README: all listed values are machine-learned estimates of what the stated method would give and should not be cited as calculations or measurements. Some random noise has been added.

The surrogate HSE06 number for the pair binding energy (isolated defects minus complex) for neutral defects of O on C's site next to interstitial Co in 3C-SiC (F-43m) is 2.2 eV.
Note on Sr(001) in contact with Ti-ended Ti5Si3(0001) across an interface containing an amount of chlorine equivalent to 1.50 ML (remark: this method has passed no lab check, and failed one on pairs that react): impurity-modified work of separation with surrogate r2SCAN+rVV10 is 0.8 J m-2.
We report the surrogate r2SCAN segregation energy (best interface site versus semiconductor bulk, negative values favour pile-up) for PtGe2 on Si(110) with one zinc atom in place of a host Si atom at the interface (remark: an idealized interface) as -1.8 eV.
For the segregation energy per dopant atom for carbon on a host lattice site in the interfacial region of Sc/Si(100) (remark: an idealized interface), the surrogate r2SCAN value is about -0.8 eV.
For the Sb–Na complex (Sb_Ti–Na_i) in tetragonal SrTiO3 (I4/mcm), surrogate HSE06 gives the binding energy (positive if they attract) (between neutral defects) as about 0.5 eV.
The predicted association energy (energy released on pairing) for neutral defects for As on C's site next to Br on C's site in 4H-SiC (P63mc), using surrogate HSE06, is 0.1 eV.
